Approximate values: calculated results with some random noise added.

In the approximate HSE06 (Ansatz, on a learned potential's structure, mesh ang: 32) description of a Σ13(320) grain boundary in Mo (second structure) with C atoms at interstitial sites 1 and 2, the GB segregation energy E_seg per defect is -2.22 eV.
Property: GB segregation energy E_seg per defect; system: a Σ3(112) boundary in iridium decorated with interstitial P in void 2 and interstitial C in void 3; approximate r2SCAN value: about -1.44 eV.
System: a Σ19(331) grain boundary in Rh with H in hole 2 and Si for its tight atom; functional: approximate r²SCAN (Ansatz, on a learned potential's structure, coarse mesh); GB segregation energy E_seg per defect: -0.13 eV.
Result for the Ru(101̄3) GB with C_i at site 1, approximate r²SCAN (Ansatz, on a learned potential's structure, mesh ang: 32) level, GB segregation energy E_seg per defect: -0.95 eV.
We report the approximate r²SCAN (Ansatz, on a learned potential's structure, coarse mesh, cutoff ev: 650) GB segregation energy E_seg per defect for the Ru(112̄2) GB with O_i at site 3 as -0.2 eV.
The GB segregation energy E_seg per defect obtained with approximate LDA (VASP, on a learned potential's structure) for Mo Σ3(112) GB + V_Mo (loose site, 2× cell) is -0.33 eV.
Next is a (11-23) grain boundary in Ru, second form, with its roomy atom taken out, where approximate r²SCAN (VASP, on a learned potential's structure, coarse mesh) puts the GB segregation energy E_seg per defect at about -0.67 eV.
In the approximate r2SCAN description of the Mo Σ11(332) GB with O substituted at its most open site and S at its most compressed site, the GB segregation energy E_seg per defect is about -1.46 eV.
If you need the GB segregation energy E_seg per defect for a Σ = 3 (111) boundary in molybdenum with the atom at its spacious site removed, approximate r2SCAN gives -3.16 eV.
Turning to a Σ9(114) grain boundary in Cu with S at interstitial site 1 and C at the loose substitutional site, the approximate r2SCAN GB segregation energy E_seg per defect amounts to -0.28 eV.
For a Σ7(123) rhodium grain boundary containing an interstitial oxygen impurity at site 2, the GB segregation energy E_seg per defect expected from approximate r²SCAN (Ansatz, on a learned potential's structure, grain ang: 14, mesh ang: 32, relaxed ang: 10) is about -0.8 eV.
Our approximate r2SCAN estimate of the GB segregation energy E_seg per defect for a (101̄5) Ru GB with S solute occupying the substitutional site with more free volume is -1.5 eV.
The GB segregation energy E_seg per defect for a Σ17(223) grain boundary in Ir with H in hole 2 and C in hole 3 and N for its roomy atom and P for its tight atom, according to approximate r²SCAN (VASP, on a learned potential's structure, cutoff ev: 450, mesh ang: 32), is about -1.3 eV.
Result for a Mo Σ3(111) grain boundary with C at interstitial site 3 (2-fold supercell), approximate r²SCAN (Ansatz, on a learned potential's structure, mesh ang: 32) level, GB segregation energy E_seg per defect: about -1.41 eV.
Checked the approximate r2SCAN GB segregation energy E_seg per defect for the Cu Σ17(410) GB with a loose-site vacancy and got about -0.11 eV.
Note on a Σ27(552) CSL boundary in molybdenum with S substituted for the tightly packed Mo atom: GB segregation energy E_seg per defect with approximate r2SCAN is about -2.80 eV.
